Values estimated by a neural network for materials that may not exist (not simulated directly):

At the ML-r2SCAN level, BNb3Pd8 in R3m, No. 160 shows an average interband ε₂ between 800 and 2500 nm of 54.1.
At the ML-r2SCAN level, V5CrCu4 in Pmma shows an average interband ε₂ between 800 and 2500 nm of 42.3.
According to ML-r2SCAN, TiB2SbMo in P4/mbm has an average interband ε₂ between 800 and 2500 nm of 33.6.
At the ML-r2SCAN level, Al5Au2Ti in P-1, No. 2 shows an average interband ε₂ between 800 and 2500 nm of 36.5.
According to ML-r2SCAN, CuGeMgPt in F-43m, No. 216 has an average interband ε₂ between 800 and 2500 nm of 16.9.
According to ML-r2SCAN, Au4Ba2CuP3 in P-4m2, No. 115 has an average interband ε₂ between 800 and 2500 nm of 14.9.
According to ML-r2SCAN, GeLaRh2 in Cmcm, No. 63 has an average interband ε₂ between 800 and 2500 nm of 32.3.
At the ML-r2SCAN level, Al6Ga7MnRhZn4 in P4/mmm, No. 123 shows an average interband ε₂ between 800 and 2500 nm of 69.8.
At the ML-r2SCAN level, Ga4MoNi5 in P4/mmm, No. 123 shows an average interband ε₂ between 800 and 2500 nm of 27.5.
According to ML-r2SCAN, Ag5Cu5P3Sb3 in P4/mmm, No. 123 has an average interband ε₂ between 800 and 2500 nm of 24.6.
According to ML-r2SCAN, AuBa2Pt2 in C2/c, No. 15 has an average interband ε₂ between 800 and 2500 nm of 20.8.
According to ML-r2SCAN+rVV10, Au12Ba9PbSb13 in P42/m, No. 84 has an average interband ε₂ between 800 and 2500 nm of 18.2.
According to ML-r2SCAN, CuIn5LaNi in Imm2, No. 44 has an average interband ε₂ between 800 and 2500 nm of 42.6.
At the ML-r2SCAN level, AuF3La4Pd4Sr4 in C2, No. 5 shows an average interband ε₂ between 800 and 2500 nm of 22.4.
According to ML-r2SCAN, In2RuZn2 in Ibam, No. 72 has an average interband ε₂ between 800 and 2500 nm of 25.1.
At the ML-r2SCAN level, La15GaCu7Sn7N9 in Amm2 shows an average interband ε₂ between 800 and 2500 nm of 15.2.
According to ML-r2SCAN+rVV10, Pu3S8Tl4Zr in R-3m, No. 166 has an average interband ε₂ between 800 and 2500 nm of 4.2.
According to ML-r2SCAN, ScCu3Ga2 in P6/mmm has an average interband ε₂ between 800 and 2500 nm of 31.8.
At the ML-r2SCAN level, In3Pu in Pm-3m, No. 221 shows an average interband ε₂ between 800 and 2500 nm of 51.8.
At the ML-r2SCAN level, AlMgRhZn in P4/mmm, No. 123 shows an average interband ε₂ between 800 and 2500 nm of 21.8.
At the ML-r2SCAN level, Ir2MgV in P4/mmm, No. 123 shows an average interband ε₂ between 800 and 2500 nm of 27.3.
At the ML-r2SCAN level, Ca2NPdRu in P4/mmm, No. 123 shows an average interband ε₂ between 800 and 2500 nm of 29.8.
At the ML-r2SCAN level, MoS3Zr in P21/m, No. 11 shows an average interband ε₂ between 800 and 2500 nm of 14.0.
At the ML-r2SCAN level, Bi9Rh6SbTe4 in Pc, No. 7 shows an average interband ε₂ between 800 and 2500 nm of 28.5.
At the ML-r2SCAN level, AlCu4La2Si3 in P-4m2, No. 115 shows an average interband ε₂ between 800 and 2500 nm of 23.2.
According to ML-r2SCAN, Sr2Cu3GeSn4 in P-4m2 has an average interband ε₂ between 800 and 2500 nm of 32.2.
According to ML-r2SCAN, CuLa5Sb3 in P63/mcm, No. 193 has an average interband ε₂ between 800 and 2500 nm of 22.9.
According to ML-r2SCAN, Mg4PdPt3 in P42/mmc, No. 131 has an average interband ε₂ between 800 and 2500 nm of 30.2.
According to ML-r2SCAN, Ag3Sr4Zn in Pmm2, No. 25 has an average interband ε₂ between 800 and 2500 nm of 29.5.
According to ML-r2SCAN, NiRhGe in Pnma has an average interband ε₂ between 800 and 2500 nm of 35.2.
According to ML-r2SCAN, Ca2LaPd5 in P42/mcm, No. 132 has an average interband ε₂ between 800 and 2500 nm of 18.6.
According to ML-r2SCAN, Rh4Mg2GaGe in P4/mmm has an average interband ε₂ between 800 and 2500 nm of 20.3.